# Properties predicted by machine learning for materials that may not exist

| Formula | Symmetry | Method | Incompressibility [GPa] |
|---|---|---|---|
| MgInNi3Sn2Ir | Pm | ML-r2SCAN | 128 |